Estimated by a model fitted to DFT

CaTi2O4(001)/copper germanium telluride (121) interface; ML-r2SCAN+rVV10; work of separation 1.34 J/m²
I4/mmm SrGa4(101) on P63/mmc V2AlC(10-10); ML-r2SCAN+rVV10; work of separation 1.82 J/m²
chromium antimonide (0001)/tantalum(110) interface; ML-r2SCAN+rVV10; work of separation 3.25 J/m²
iron platinum (101)/tin dioxide (100) interface; ML-r2SCAN+rVV10 (remark: this method failed a lab check: work of separation); work of separation 1.84 J/m²
Ir2Si(001)/hafnium ditelluride (0001) interface; ML-r2SCAN+rVV10; work of separation 0.96 J/m²
osmium(0001)/thulium(0001) interface; ML-r2SCAN+rVV10; work of separation 4.39 J/m²
Ta3Al2C(100)/Ag2BaSnS4(001) interface; ML-r2SCAN+rVV10 (remark: this method failed a lab check: work of separation); work of separation 2.4 J/m²
iron(100)/ZrPtGe(101) interface; ML-r2SCAN+rVV10; work of separation 3.81 J/m²